This document contains no calculations or measurements, only machine-learned estimates of what each named method would give. Some random noise has been added.

For Ag(111) bonded to PtCoO$_{2}$(01$\bar{1}$2) with an amount of B equivalent to 0.17 ML in between (remark: this method has passed no lab check, and failed one on pairs that react), ML-estimated r2SCAN+rVV10 gives the work of separation (relaxed separated slabs minus the joined interface, per unit area, with the impurity on its preferred side) as about 1.2 J/m2.
Method: ML-estimated HSE06; property: association energy (neutral pair from neutral constituents, isolated defects minus complex); structure: interstitial Pd next to interstitial vanadium in rhombohedral LaAlO3 (R-3c); value: about 1.4 eV.
What does ML-estimated HSE06 give for the total binding energy of a single STe3V defect in Si (remark: all defects neutral)? about 11.14 eV.
System: Ir(111) bonded to α-silicon nitride-type Si$_{3}$N$_{4}$(0001) with 13.5 F atoms per square nanometre in between (remark: this method failed its lab check); functional: ML-estimated r2SCAN+rVV10; separation energy per unit area (after relaxation, impurity kept on the side that minimizes the energy): 0.95 J/m2.
